ML-HSE06 gives interstitial F in barium fluorosilicate [R-3m, no. 166] (remark: further charges may be stable) a transition level above valence band (+1/0) of 0.93 eV. ML-HSE06 gives a Sc monovacancy in LaLuSc$_2$O$_6$ [Pmc2$_1$, no. 26] (remark: further charges may be stable) a transition level above valence band (+1/0) of 1.19 eV. ML-DD-RSH-CAM predicts that an Ag atom occupying an O lattice site in quicklime [P6$_3$mc, no. 186] (remark: further charges may be stable) has a transition level above valence band (+1/0) of 4.46 eV. ML-r2SCAN+rVV10 with HSE06 band edges gives an O atom occupying a Cl lattice site in thallium hexachloroplatinate [C2, no. 5] (remark: further charges may be stable) a transition level above valence band (+1/0) of 0.52 eV. ML-HSE06 predicts that a Zn antisite on the Ag site in AgZnInTe$_3$ [Cm, no. 8] (remark: further charges may be stable) has a transition level above valence band (+1/0) of 1.03 eV. ML-r2SCAN with HSE06 band edges predicts that a vanadium atom occupying a Mg lattice site in norsethite barium magnesium carbonate [R-3c, no. 167] (remark: further charges may be stable) has a transition level above valence band (+1/0) of 3.37 eV. ML-r2SCAN+rVV10 with HSE06 band edges gives a Br atom occupying a S lattice site in Bi$_2$OS$_2$ [P4/nmm, no. 129] (remark: further charges may be stable) a transition level above valence band (+1/0) of 1.29 eV. ML-DD-RSH-CAM predicts that F on Se's site in Ca5SeS4 [C2/m] (remark: further charges may be stable) has a transition level above valence band (+1/0) of 3.77 eV. ML-DD-RSH-CAM predicts that a N atom occupying an O lattice site in Ba$_4$Nb$_2$O$_9$ [P6$_3$/m, no. 176] (remark: further charges may be stable) has a transition level above valence band (+1/0) of 2.80 eV. ML-DD-RSH-CAM gives a Fe atom occupying a Sb lattice site in BaSb$_2$B$_2$O$_7$ [R32, no. 155] (remark: further charges may be stable) a transition level above valence band (+1/0) of 0.44 eV. ML-DD-RSH-CAM gives O on Zn's site in CdZnO2 [Cm] (remark: further charges may be stable) a transition level above valence band (+1/0) of 1.52 eV. ML-HSE06 predicts that F on S's site in AgAlS2 [I-42d] (remark: further charges may be stable) has a transition level above valence band (+1/0) of 2.40 eV. ML-HSE06 gives a Sn atom occupying a Ge lattice site in barium germanate [C2/c, no. 15] (remark: further charges may be stable) a transition level above valence band (+1/0) of 1.06 eV. ML-DD-RSH-CAM gives a Bi antisite on the La site in La$_3$BiS$_6$ [Cmc2$_1$, no. 36] (remark: further charges may be stable) a transition level above valence band (+1/0) of 0.51 eV. ML-r2SCAN with HSE06 band edges predicts that Fe on Al's site in Al3NbO6 [P1] (remark: further charges may be stable) has a transition level above valence band (+1/0) of 0.42 eV. ML-HSE06 predicts that a Cl atom occupying a S lattice site in Al$_2$CS [P-4m2, no. 115] (remark: further charges may be stable) has a transition level above valence band (+1/0) of 1.09 eV. ML-r2SCAN+rVV10 with HSE06 band edges predicts that In vacancy in InS [C2/m] (remark: further charges may be stable) has a transition level above valence band (+1/0) of 0.42 eV. ML-r2SCAN+rVV10 with HSE06 band edges gives a Mg atom occupying an Ag lattice site in chalcopyrite silver indium telluride (remark: further charges may be stable) a transition level above valence band (+1/0) of 0.97 eV. ML-r2SCAN with HSE06 band edges gives interstitial O in YGdO$_3$ [Fddd, no. 70] (remark: further charges may be stable) a transition level above valence band (+1/0) of 0.62 eV. ML-r2SCAN with HSE06 band edges gives an I atom occupying a Te lattice site in Cu$_2$HfTe$_3$ [C2/m, no. 12] (remark: further charges may be stable) a transition level above valence band (+1/0) of 0.44 eV. ML-r2SCAN with HSE06 band edges gives a Se antisite on the Zn site in Zn$_3$CoSe$_4$ [P-4m2, no. 115] (remark: further charges may be stable) a transition level above valence band (+1/0) of 0.52 eV. ML-HSE06 predicts that a Cr atom occupying a Mg lattice site in MgPoP$_2$Se$_6$ [P2$_1$3, no. 198] (remark: further charges may be stable) has a transition level above valence band (+1/0) of 0.59 eV. ML-HSE06 gives an O monovacancy in Zn$_6$TiO$_8$ [Fm-3m, no. 225] (remark: further charges may be stable) a transition level above valence band (+1/0) of 2.74 eV. ML-HSE06 gives a Li monovacancy in Li$_8$TiO$_6$ [P6$_3$cm, no. 185] (remark: further charges may be stable) a transition level above valence band (+1/0) of 0.36 eV. ML-r2SCAN+rVV10 with HSE06 band edges gives a Re atom occupying a Mo lattice site in molybdenum disulphide [P6$_3$/mmc, no. 194] (remark: further charges may be stable) a transition level above valence band (+1/0) of 1.06 eV. ML-HSE06 predicts that a Ni atom occupying a Cu lattice site in Cu$_2$BeSiSe$_4$ [I-42m, no. 121] (remark: further charges may be stable) has a transition level above valence band (+1/0) of 0.36 eV. ML-HSE06 predicts that a Ga antisite on the Cu site in La$_2$CuGaS$_5$ [R3, no. 146] (remark: further charges may be stable) has a transition level above valence band (+1/0) of 1.59 eV. ML-r2SCAN+rVV10 with HSE06 band edges gives an O monovacancy in Ba$_{14}$As$_2$S$_6$O$_5$ [Ima2, no. 46] (remark: further charges may be stable) a transition level above valence band (+1/0) of 1.63 eV. ML-DD-RSH-CAM predicts that O vacancy in Co4ZnO5 [Pmn21] (remark: further charges may be stable) has a transition level above valence band (+1/0) of 1.83 eV. ML-HSE06 predicts that an Y atom occupying a Cd lattice site in Cu$_2$CdSiTe$_2$S$_2$ [Fmm2, no. 42] (remark: further charges may be stable) has a transition level above valence band (+1/0) of 1.14 eV. ML-r2SCAN with HSE06 band edges gives interstitial Li in Sc4TeS5 [C2/m] (remark: further charges may be stable) a transition level above valence band (+1/0) of 0.71 eV.